Estimated by a model fitted to DFT

{"compound": "R-3m Bi(0001) on Fd-3m Ti2C(111)", "method": "estimated r2SCAN+rVV10", "ideal work of separation [J/m²]": 2.15}